Values estimated by a neural network for real and hypothetical materials (not calculations).

Q: What does ML-DFT (r2SCAN) give for amorphous molybdenum-titanium-germanium (50 at.% Mo, 36 at.% Ti and 14 at.% Ge) (remark: a learned potential made the glass)?
A: The static dielectric constant is 18.2.

Q: What does ML-r2SCAN+rVV10 with HSE06 band edges give for P63/mmc Mg(10-11) on P-31m PbSb2O6(11-20) (remark: this method failed a lab check)?
A: The electron barrier is 0.30 eV.

Q: What does ML-r2SCAN+rVV10 on a learned potential's paths give for Se(i) migration in titanium(IV) selenide (TiSe2) [R3m] (path: the easiest)?
A: The migration barrier is 0.35 eV.

Task: estimate the ML-r2SCAN+U result for a (0001) slab of ScCoTeO6 [P312] (from the bulk band edges).
Answer: ionization potential 8.36 eV